Estimates, from a fitted model

# ML-estimated melting point [kelvin]; ML-estimated average atomic volume [Å³ per atom]; ML-estimated Young modulus [gigapascals]; ML-estimated thermal conductivity [W/(m K)]
LuTa2 is 2200 21.3 112 13.6
Na2SnSe3 is 870 27.7 25.7 0.97
Mg2GeTe2Se2 is 1100 27.9 41.4 1.31
CoSiPt is 1400 12.62 217 5.1
Ca5Sn3 is 1500 31.2 57 1.63
CsH4F5 (I4_1/a) is 290 14.39 13.0 1.24
K3ZnBr5 is 770 32.9 18.1 0.73
Na3Al3Ni6SnSe14 is 1100 21.2 47.4 1.55